Estimates, from a fitted model

Columns: ML-estimated dielectric constant; ML-estimated E_g [eV]; ML-estimated point of fusion [K]; ML-estimated enthalpy of formation from the elements [eV/atom]
BaCa3O4 is 17 5.5 2500 -3.16
ZnAlHRuO5 (P21/c) is 11 1.8 1400 -1.91
H2I2O7Pb is 14 3.8 670 -0.68
Bi2Te2S0.8Se0.2 (R-3m) is 100 0.29 890 -0.22
PbSn0.43Ti0.57O3 (P4mm) is 752 3.3 1500 -2.12
O4RbSmTi is 24 4.0 1800 -3.26
Na3CdNO5 is 8 3.6 880 -1.29
NaNbZnO4 is 13 3.8 1400 -2.45